Sc9C2Bi3 in P-6, hexagonal was studied in ML-r²SCAN, where its estimated energy gap equals 0.00 eV.
Within ML-r²SCAN+rVV10, hexagonal Sc2O2S(0001) covered by tetragonal WSi2(001), fit 2 (remark: this method failed a lab check) is found to have a W_sep of 1.18 J m-2.
NiRhAs in P4/nmm, tetragonal was studied in ML-r²SCAN, where its estimated energy gap equals 0.00 eV.
a β-Ga1.75In0.25O3/β-AlGaO3 heterostructure on a (−201) β-Al0.75Ga1.25O3 substrate was studied in an ML model of a dielectric-dependent hybrid + spin-orbit coupling (remark: this method failed a lab check), where its valence band offset Ev(first layer) − Ev(second layer) equals 0.40 eV.
Within ML-HSEsol, Zn3Al2Te6 in C2, monoclinic is found to have an estimated energy gap of 2.29 eV.
Within ML-GGA-PBEsol, Cd2AuLaO4 in I-42m is found to have an estimated energy gap of 0.41 eV.
Within ML-r²SCAN+rVV10, InI2At in C2/m, monoclinic is found to have a hole effective mass mp* of 1.08 mₑ.
Within ML-r²SCAN+rVV10, niobium silicon oxide glass (Nb0.63Si0.37O2.315) (remark: a learned potential made the glass) is found to have a Young's modulus of elasticity of 59 GPa.